Estimates, from a fitted model

For each compound: ML-estimated thermal conductivity [W/(m K)]; ML-estimated volume per atom [Å³]; ML-estimated bulk modulus [GPa]; ML-estimated Debye temperature [kelvin]; ML-estimated melting point T_m [K]
Cu2SbS2, 1.13 18.96 58 247 943
Na3BSb2O8, 2.54 12.32 70 399 1284
TiSn9Pt3S26, 2.97 21.8 40.8 255 1078
KYCl4, 1.40 29.3 19.2 199 904
Ni3WO6, 5.2 10.25 180 478 1932
BaCd(CO3)2, 2.07 13.27 68 331 1336
NdWN3 [R3c], 6.2 12.67 177 387 1959
SiTe [Fm-3m], 7.0 25.0 48.4 264 1026
Te4V4Si, 1.78 21.7 44.9 236 1447
Li0.5GaCu0.09Ag0.36Te2, 1.43 28.8 37.1 197 979
Na3TlBi3AsS8, 0.486 24.6 32.4 202 903
Ba2CeSc5O11, 2.59 13.59 136 489 2252
AsNa, 1.38 24.3 26.3 242 859
SmFe2Bi2, 5.9 21.7 65 190 1331
TbP2I9, 0.60 41.3 11.0 110 545
SI4, 0.85 39.7 9.8 101 387
YAgSeO, 1.73 18.02 80 269 1667
MgGe0.1Si0.9N2Yb0.02O0.03, 14.7 10.90 178 837 2075
Dy4Hg3Se9, 0.84 26.9 53 173 1425
KCdSbS3, 0.80 26.8 22.9 187 883
cubic B0.7In0.3As [F-43m, no. 216], 27.1 17.09 106 421 1332
Nd6CoSe2 [P-62m], 1.22 26.9 54 193 1389
AuP2, 2.69 18.55 94 284 1115
Ba0.74Sr0.26F2, 3.13 18.74 59 299 1558
Li5AlS4, 4.19 16.85 42.8 460 1416
In3Si2Te6, 0.65 31.9 24.8 154 817
CeOSbS2, 0.91 21.3 68 256 1413
Sc0.94Yb0.06BO3, 15.4 10.26 168 672 1952
Se0.9S0.1, 1.08 27.1 14.8 153 467
CsScF4, 1.88 17.65 40.8 291 1166
NaSb0.3Bi0.7Te2 [Fm-3m], 0.51 32.0 29.5 169 969
YV2B10, 17.4 8.76 219 1003 2475